Surrogate-model predictions

Within estimated HSE06, Ba on Zr's site next to Sc on Hf's site in Hf0.5Zr0.5O2 in hafnia's polar orthorhombic form, with Hf and Zr in alternate (001) planes is found to have a binding energy (positive if they attract) (Fermi level at the host's own trapped hole's level) of 0.09 eV. The first-neighbour pair formed by the La_Y substitutional defect and one Ta atom in place of a host Y atom in bixbyite Y2O3 was studied in ML-predicted HSE06, where its binding energy (positive if they attract) (La_Y(0) + Ta_Y(0) → La_Y–Ta_Y(0)) equals 0.21 eV. The Y_Mo substitutional defect paired with Se substituting for S at nearest-neighbour distance in 2H-MoS2 [P63/mmc] was studied in ML-predicted HSE06 (remark: shallow levels aren't counted), where its energy of the -1/-2 transition above the valence band top equals 0.69 eV. Within ML-r2SCAN, Li_Nb bound to a nearest-neighbour Nb vacancy in bcc Nb is found to have an activation energy for migration of 0.9 eV. Within surrogate HSE06, Te in place of one O atom paired with a vacancy on the O site in theta-Al2O3 [C2/m] (remark: shallow levels aren't counted) is found to have a thermodynamic charge transition level (+4/+3) from the valence band of 0.54 eV. Within estimated r2SCAN, Zr substituting Zn and migrating via a Zn vacancy, q = -1 in ZnS (zinc-blende) is found to have a kinetic barrier to long-range diffusion of 1.59 eV. Within ML-HSE06, Br in place of one C atom next to an O atom at an interstitial site in 4H-SiC is found to have a binding energy (positive if they attract) (Fermi level at mid-gap) of 1.92 eV. Within estimated HSE06, a Se atom occupying a Si site beside Ga on the Si site in diamond cubic Si [Fd-3m] (remark: shallow levels aren't counted) is found to have a +1/0 level, VBM-referenced of 0.97 eV. Within ML-estimated HSE06, the H_i defect and the Y-on-Be substitution side by side in wurtzite BeO [P63mc] (remark: shallow levels aren't counted) is found to have a 0/-2 transition level relative to the CBM (downward) of 0.73 eV. Within estimated HSE06, the first-neighbour pair formed by the Na_i defect and an extra F atom between lattice sites in α-quartz SiO2 is found to have an energy lowering upon pairing, F_i(-1) + Na_i(+1) → F_i–Na_i(0) of 1.41 eV. Within surrogate HSE06, tantalum on the hafnium site beside a fluorine atom occupying an oxygen site in HfSiO4 [I41/amd] (remark: shallow levels aren't counted) is found to have a thermodynamic charge transition level (+1/0) from the valence band of 5.03 eV. Within surrogate HSE06, a complex of substitutional Ga on the P sublattice and Zr in place of one In atom in zinc-blende InP is found to have a binding energy (positive if they attract) (Ga_P(+1) + Zr_In(+1) → Ga_P–Zr_In(+2)) of -0.03 eV. Within ML-predicted r2SCAN, interstitial tin diffusion in Si2N2O [Cmc21] (orthorhombic, charge 0) is found to have a migration enthalpy of 0.88 eV. Substitutional Ta on the Al sublattice paired with a W_Al substitution in w-AlN was studied in ML-HSE06, where its energy lowering upon pairing, Ta_Al(+2) + W_Al(+3) → Ta_Al–W_Al(+5) equals -2.61 eV. Within ML-estimated r2SCAN, B_int [+1] in quartz-type GeO2 is found to have a kinetic barrier to long-range diffusion of 1.57 eV. One C atom in place of a host O atom in the first coordination shell of Na at a site normally held by Sr in antiferrodistortive SrTiO3 was studied in estimated HSE06 (remark: shallow levels aren't counted), where its ε(+5/+3) − E_V equals 1.95 eV. Within surrogate r2SCAN, the Ag interstitial with charge +1 in GaN [P63mc] (wurtzite) is found to have a rate-limiting migration barrier of 0.72 eV. A Be atom at an interstitial site next to a K atom at an interstitial site in cubic BN was studied in ML-HSE06, where its binding energy with pair and constituents neutral equals 0.83 eV. The V_O defect and an interstitial Cl atom on neighbouring sites in wurtzite ZnO [P63mc] was studied in ML-estimated HSE06 (remark: shallow levels aren't counted), where its transition level below conduction band (+3/+1) equals 1.63 eV. Zn substituting for Ge directly beside one Cu atom in an interstitial position in germanium was studied in ML-HSE06, where its binding energy (positive if they attract) (Fermi level at the conduction band's bottom) equals 0.77 eV. Within ML-predicted r2SCAN, substitutional C on the O sublattice diffusing with a O vacancy with charge -2 in monoclinic ZrO2 is found to have a migration barrier of 2.95 eV. A single Si atom replacing Hf in the first coordination shell of the C_i defect in m-HfO2 was studied in estimated HSE06, where its binding energy at E_F = mid-gap equals 2.79 eV. Substitutional In on the Sn site paired with one Ni atom in an interstitial position at nearest-neighbour distance in cassiterite (SnO2) was studied in surrogate HSE06, where its charge-neutral pair binding energy equals 2.81 eV. Within surrogate HSE06, the first-neighbour pair formed by a vacancy left by a missing Si atom and a single N vacancy in β-Si3N4 [P63/m] (remark: shallow levels aren't counted) is found to have a -3/-5 charge-state transition energy above the VBM of 5.75 eV.